Surrogate-model predictions

compound & method & work of separation per unit area [J/m2] \\
\hline
Ni₃Ge (111) on top of Cs (110) & surrogate r2SCAN+rVV10 & 1.13 \\